Estimates from a network trained on simulations for real and hypothetical materials (not first-principles results):

ML-HSE06 + spin-orbit coupling predicts that In0.5625Ga0.4375As/Zn0.1875Mg0.8125Se on GaSb(001) (remark: this method failed a lab check) has a conduction band offset of Zn₀.₁₈₇₅Mg₀.₈₁₂₅Se with respect to In₀.₅₆₂₅Ga₀.₄₃₇₅As of 1.12 eV.
ML-r²SCAN+rVV10 gives the antimony(011̄2)/1L WSi₂N₄ junction an unrelaxed separation energy per unit area of 0.32 J/m^2.